Estimated by a model fitted to DFT

Calculations on I migration by the vacancy mechanism in Si [Fd-3m] (diamond-cubic, on Si's site, paired with a vacancy of Si, charge -1) with surrogate HSE06 yield a migration barrier of 1.77 eV.
With ML-r2SCAN, we obtain for Mn hopping between interstitial positions in gallium(III) nitride [P6$_3$mc, no. 186] (wurtzite, 3+ charge state) a migration barrier of 1.31 eV.
Calculations on Mo hopping between interstitial positions in calcium fluoride [Fm$\bar{3}$m, no. 225] (fluorite-type, 4+ charge state) with ML-r2SCAN yield a migration barrier of 2.46 eV.
With estimated r2SCAN, we obtain for Zr hopping between interstitial positions in tungsten disulphide [P6$_3$/mmc, no. 194] (bulk 2H, 1+ charge state) a migration barrier of 1.63 eV.
Calculations on W migration by the interstitial mechanism in SiC [P63mc] (4H, charge +1) with ML-HSE06 yield a migration barrier of 2.23 eV.
With ML-estimated HSE06, we obtain for Ni hopping between interstitial positions in yttrium aluminum garnet [Ia$\bar{3}$d, no. 230] (garnet, 3+ charge state) a migration barrier of 0.94 eV.
Calculations on Mn hopping between interstitial positions in indium(III) phosphide [F$\bar{4}$3m, no. 216] (zinc-blende, 1+ charge state) with estimated r2SCAN yield a migration barrier of 0.66 eV.
Calculations on Ta hopping between interstitial positions in gallium(III) arsenide [F$\bar{4}$3m, no. 216] (zinc-blende, neutral charge state) with surrogate HSE06 yield a migration barrier of 1.58 eV.
With estimated r2SCAN, we obtain for Ge migration by the interstitial mechanism in LaAlO3 [R-3c] (rhombohedral, charge +4) a migration barrier of 1.74 eV.
Calculations on diffusion of O-site Te via O vacancies in titania [I4$_1$/amd, no. 141] (anatase, neutral charge state) with ML-estimated r2SCAN yield a migration barrier of 2.89 eV.
Calculations on diffusion of P-site F via P vacancies in gallium(III) phosphide [F$\bar{4}$3m, no. 216] (zinc-blende, 3+ charge state) with ML-predicted r2SCAN yield a migration barrier of 2.41 eV.
Calculations on diffusion of Ru-site F via Ru vacancies in ruthenium metal [P6$_3$/mmc, no. 194] (hcp) with estimated r2SCAN yield a migration barrier of 1.59 eV.
With ML-HSE06, we obtain for Si hopping between interstitial positions in cadmium telluride [F$\bar{4}$3m, no. 216] (zinc-blende, neutral charge state) a migration barrier of 0.6 eV.
Calculations on B hopping between interstitial positions in zirconium dioxide [P2$_1$/c, no. 14] (monoclinic, 1+ charge state) with surrogate HSE06 yield a migration barrier of 1.18 eV.
Calculations on diffusion of O-site P via O vacancies in silicon dioxide [P3$_2$21, no. 154] (α-quartz, 1- charge state) with ML-estimated r2SCAN yield a migration barrier of 4.72 eV.
With ML-r2SCAN, we obtain for diffusion of O-site Te via O vacancies in indium(III) oxide [Ia$\bar{3}$, no. 206] (bixbyite, neutral charge state) a migration barrier of 3.32 eV.